Learned estimates of DFT results for real and hypothetical materials (not calculations):

formula & symmetry & system & functional & remark & result \\
\hline
Pt₂Ge(101̄0)/gold(III) oxide (110) interface & - & - & ML-r2SCAN+rVV10 with HSE06 band edges & this method failed a lab check & electron barrier 1.31 eV \\
amorphous Si35Hf34Ta31 oxide & - & - & ML-r²SCAN & a learned potential made the glass & static dielectric constant 10.9 \\
Cd₃Te₂Se & #9 & Cu(Cd) center, defect formation energy minimized over growth conditions & ML-r2SCAN+rVV10 with HSE06 band edges & further charges may be stable & formation energy with Fermi level in mid gap 0.47 eV \\
magnesium(0001)/dicalcium germanide (011) interface, fit 2 & - & - & ML-r2SCAN+rVV10 with HSE06 band edges & this method failed a lab check & electron barrier 0.42 eV \\
Ga solute in Al at 900 K & - & - & ML-r²SCAN & - & free energy of segregation to grain boundaries -0.24 eV \\
crystalline RuZr electrode on a-HfO₂, with 2 O/nm² at the interface & - & - & ML-r²SCAN & a learned potential made the glass; this method failed a lab check & effective work function 3.80 eV \\
Al₃CuCe(114) slab & #107 & - & an ML model of the study of adsorption in HSE06+D4 (starting from r2SCAN's structures) & - & adsorption energy of Cl by HSE06+D4 -2.32 eV \\
amorphous Ti–Si–Sc–O (22.9 at.% Ti, 9.1 at.% Si, 1.7 at.% Sc and 66.4 at.% O) & - & - & ML-HSE06 & a learned potential made the glass & estimated gap with tail states 4.11 eV \\